Predictions of a model fitted to DFT

ML-r²SCAN run on NbV5Mo4 (space group P4/mmm) finished: unscreened plasma frequency = 6.59 eV
ML-r²SCAN run on MgZn3Te4 (space group Pmn21) finished: optical dielectric constant calculated with r2SCAN = 6.86
ML-r²SCAN run on RuAl in contact with GaN(0001) finished: interfacial energy γ = 2.03 J m⁻²
ML-r2SCAN with HSE06 band edges run on silicon(IV) oxide (space group C222_1), B replacing Si (remark: further charges may be stable) finished: (0/-1) level relative to the valence band maximum = 2.95 eV
ML-r2SCAN with HSE06 band edges run on RaAl2O4 (space group P2_1/m), Al on the Ra site, in the growth environment that most promotes this defect (remark: further charges may be stable) finished: defect formation enthalpy with the Fermi energy at midgap = 2.34 eV
ML-r²SCAN run on LiTaSe3 (space group P-1), Li/Ta site exchange, charge: 0 finished: formation energy of a close antisite pair = 1.63 eV
ML-r²SCAN run on Sc3Cu3Pd2Rh6 (space group P42/mmc) finished: unscreened plasma frequency = 3.89 eV
ML-r²SCAN run on LiRh2InGa2 (space group Pnma) finished: formation enthalpy = -0.57 eV per atom
ML-r2SCAN, quasi-harmonic to first order run on KLiTlInF6 (space group F-43m) finished: mean linear thermal expansion coefficient at 300 K from r2SCAN = 32.5 ppm/°C
ML-GGA-PBEsol run on Y4Pd7Pt (space group P4mm) finished: bulk resistivity at room temperature = 10.4 μΩ·cm
ML-HSE run on Na3Ag2TiS6 (space group C222_1) finished: predicted band gap = 0.00 eV
ML-r²SCAN run on La2Mg3 (space group Fdd2) finished: unscreened plasma frequency = 1.98 eV
ML-r2SCAN+rVV10 run on ordered CdTe0.75S0.25 (space group Pmm2), at T = 300 K finished: lattice thermal conductivity without isotope scattering = 3.4 W/m-K
ML-r2SCAN+rVV10 run on AgMg(110)/TaN-ended Ta2N(10−11) (remark: this method failed a lab check) finished: interfacial cleavage energy = 1.95 J m⁻²
ML-r²SCAN run on V4CrGa4Mo3Ru4 (space group P3m1) finished: shear modulus = 106 GPa
ML-r2SCAN+rVV10 run on Rh5S8 (space group P-3m1) finished: compression modulus = 103 GPa
ML-HSE06 + SOC run on AlAs0.3125Sb0.6875/In0.75Al0.25As heterojunction on a (001) AlAs0.1875Sb0.8125 substrate (remark: this method failed a lab check) finished: valence band offset (first layer relative to the second layer) = 0.16 eV
ML-r²SCAN run on BaLi2Ge6B2O15 (space group P-6c2) finished: conduction-band effective mass = 0.80 mₑ
ML-r²SCAN run on Ga2GeO5 (space group Pnma) finished: formation enthalpy = -1.92 eV per atom
ML-r²SCAN run on Ti2Ir (space group I4/mmm), neutral Ir vacancy, Ir-rich finished: E_f = 3.23 eV
ML-r2SCAN+rVV10 run on HfGe8Si3Se24 (space group P1), temperature: 300 finished: κ_L (avg., isotopically pure, 300 K, r2SCAN-BTE) = 1.29 W/m-K
ML-r²SCAN run on NiAs in contact with O-terminated diamond(111) finished: interfacial energy γ = -1.75 J m⁻²
ML-r2SCAN+rVV10 run on bilayer of LiOH (remark: this method failed a lab check) finished: reversible work of separation per unit interface area = 0.307 J m⁻²
ML-HSE run on Rb2MoO4 (space group C2/m), (11-2) surface, from the bulk band edges finished: ionisation energy = 7.59 eV